| formula | symmetry | method | reflectance (λ = 550 nm) [%] |
|---|---|---|---|
| BaAg2CN | P4332 | ML-DFT-r2SCAN | 27 |
| Hf5Se6O3 | P21/m | ML-r2SCAN+rVV10 | 27 |
| La3Au3Ga2 | R-3m | ML-DFT-r2SCAN | 59 |
| NaAuGe | Imm2 | ML-DFT-r2SCAN | 49 |
| La2V2Ir13Ru2 | P4mm | ML-DFT-r2SCAN | 66 |
| Zr2Al6SiGe3 | P3m1 | ML-DFT-r2SCAN | 54 |
| NiRh2Sb3 | Pnma | ML-DFT-r2SCAN | 51 |
| ErCoP2 | Pnma | ML-DFT-r2SCAN | 44 |